Calculated results with some random noise added

compound	symmetry	system	method	transition level above valence band (-1/-3) [eV]
HfO2	Pca21	Sc on Hf's site next to a vacancy of O	approximate HSE06	5.8